Compound & Space group & Method & net magnetic moment μ [μB per atom] \\
\hline
HfZr3SbRu3O16 & P3m1 & ML-DFT (r2SCAN) & 0.002 \\